ML estimates for possibly hypothetical materials (not calculations).

Compound  Functional  Remark  Young's modulus E [GPa]
amorphous B52La35P13 oxide  ML-r²SCAN+rVV10  a learned potential made the glass  63
amorphous Co65B23Ir4Hf8  ML-r²SCAN  a learned potential made the glass; the modulus is about 15% above a fully relaxed glass's  182
a-AlZrScLaOx (Al:Zr:Sc:La = 35:33:16:16)  ML-r²SCAN+rVV10  a learned potential made the glass  125
amorphous Ge18P10Te55S17  ML-r²SCAN+rVV10  a learned potential made the glass  19.6
a-TiZrMgOx (Ti:Zr:Mg = 44:34:22)  ML-r²SCAN+rVV10  a learned potential made the glass  129
a-La-Si-Sr-O-N (cation ratio La:Si:Sr = 73:14:13, N/(N+O) = 0.11)  ML-r²SCAN+rVV10  a learned potential made the glass  74
a-HfTaAlOx (Hf:Ta:Al = 50:28:22)  ML-r²SCAN+rVV10  a learned potential made the glass  134
a-GaTiBaOx (Ga:Ti:Ba = 57:31:12)  ML-r²SCAN+rVV10  a learned potential made the glass  92
amorphous La7Te83As6Se4  ML-r²SCAN+rVV10  a learned potential made the glass  20.3
a-As–Sb–Te–Se (32 at.% As, 16 at.% Sb, 32 at.% Te and 20 at.% Se)  ML-r²SCAN+rVV10  a learned potential made the glass  19.4
amorphous Al44Zn21Si19La16 oxide  ML-r²SCAN+rVV10  a learned potential made the glass  98
a-W–Mo–N (67 at.% W, 31 at.% Mo and 2 at.% N)  ML-r²SCAN  a learned potential made the glass; the modulus is about 15% above a fully relaxed glass's  215
a-Si0.409B0.193C0.398:H (12 at.% H, 2.275 g/cm3)  ML-r²SCAN+rVV10  a learned potential made the glass  176
a-Ge–Te–S (12 at.% Ge, 41 at.% Te and 47 at.% S)  ML-r²SCAN+rVV10  a learned potential made the glass  16.9
a-SnInSiZnOx (Sn:In:Si:Zn = 69:15:11:5)  ML-r²SCAN+rVV10  a learned potential made the glass  116
a-InSiTeOx (In:Si:Te = 68:22:10)  ML-r²SCAN+rVV10  a learned potential made the glass  89
a-Si-La-O-N (cation ratio Si:La = 89:11, N/(N+O) = 0.16)  ML-r²SCAN+rVV10  a learned potential made the glass  87
a-Sn–Ge–S (21 at.% Sn, 15 at.% Ge and 64 at.% S)  ML-r²SCAN+rVV10  a learned potential made the glass  21.3
amorphous Co77B21Ta2  ML-r²SCAN  a learned potential made the glass; the modulus is about 15% above a fully relaxed glass's  183
amorphous Sn41In31Cr28 oxide  ML-r²SCAN+rVV10  a learned potential made the glass  100
amorphous Ge31Si37Te32  ML-r²SCAN+rVV10  a learned potential made the glass  50.0
amorphous tungsten niobium hafnium oxide (Nb/(W+Nb+Hf) = 0.1, Hf/(W+Nb+Hf) = 0.07)  ML-r²SCAN+rVV10  a learned potential made the glass  40.9
amorphous Ni47Fe25Co17B11  ML-r²SCAN  a learned potential made the glass; the modulus is about 15% above a fully relaxed glass's  139
amorphous Si50Ca37B13 oxynitride with 20% N  ML-r²SCAN+rVV10  a learned potential made the glass  80